Within ML-HSE06, the (001) surface of Pr2MgFeO6 (space group C2/m) (from the bulk band edges) (remark: 4f levels left out) is found to have an IP of 4.7 eV. Within ML-r2SCAN+U, the (110) face of AsGeO3 (space group C2/c, No. 15) (from the bulk band edges) is found to have an IP of 6.4 eV. The (001) face of NaTbSe2 (space group Cm, No. 8) (from the bulk band edges) was studied in ML-HSE06 (remark: 4f levels left out), where its IP equals 3.9 eV. The (111) face of C2H6N2S (space group P-1, No. 2) (from the bulk band edges) was studied in ML-r2SCAN, where its IP equals 5.5 eV. The (100) surface of Sr4Sn4O11 (space group Pm) (from the bulk band edges) was studied in ML-HSE06, where its IP equals 4.1 eV. Within ML-r2SCAN+U, the (001) face of SrHfO3 (space group C2221, No. 20) (from the bulk band edges) is found to have an IP of 5.9 eV. Within ML-HSE06, the (011) surface of Hf2GeSiO8 (space group P-1) (from the bulk band edges) is found to have an IP of 8.4 eV. Within ML-r2SCAN, the (0001) face of Sr24Hf5WO36 (space group P-3, No. 147) (from the bulk band edges) is found to have an IP of 2.5 eV.